Estimates, from a fitted model

<!-- Na0.05Ag0.95TlO2 ML-estimated fundamental gap: 1.1 electron volts -->
<!-- Bi4Se3O4 ML-estimated fundamental gap: 0.73 electron volts -->
<!-- Bi1.85Ru0.15SiO5 ML-estimated fundamental gap: 3.4 electron volts -->
<!-- Tl2TeWO6 ML-estimated fundamental gap: 3.2 electron volts -->
<!-- Ba5Ir2O9 ML-estimated fundamental gap: 0.46 electron volts -->
<!-- HoSbO4 ML-estimated fundamental gap: 4.2 electron volts -->
<!-- LaO2 ML-estimated fundamental gap: 4.6 electron volts -->
<!-- Ba0.05Zn2.95Sb2 ML-estimated fundamental gap: 0.9 electron volts -->